Estimates, from a fitted model

# ML-estimated shear modulus G [GPa]; ML-estimated formation enthalpy [eV/atom]
YBe13: 124, -0.18
Ti₂₃Si₆: 72, -0.44
YbF₂: 38.1, -4.04
ordered Ta₀.₆Nb₀.₄: 55, -0.05
Sr₃Sb₂: 19.1, -1.14
La₀.₀₅Bi₀.₉₅Cl₃: 9.9, -1.08
IrGaP (P6̄2m, No. 189): 72, -0.61
C2/m InCl3: 7.6, -1.41
MnMg2O4: 79, -2.63
Mg₃Sb₁.₄₉₂₅Bi₀.₄₉₇₅Te₀.₀₀₅S₀.₀₀₅: 14.8, -0.46
Ti₃Sb₂: 47.8, -0.64
Nb0.2Hf0.8C0.964: 202, -1.03
As₂NbO₈Ta: 44.1, -2.25
SrIn8Fe4: 38.7, -0.12
NaCoBr3: 7.2, -1.13
GeGa₂O₄: 31.3, -1.99
LuSbO₄: 72, -2.67
PdZn₁₁: 40.5, -0.18
Ta₀.₉₆Mo₀.₀₄C₀.₉₉: 218, -0.72
NAsV: 131, -0.61
ZnZrW: 71, -0.18
Fe₀.₆₆Ni₀.₃₄As: 76, -0.27
BaH₄SO₆: 12.9, -1.75
Al₀.₉₅Si₀.₀₅: 32.5, -0.06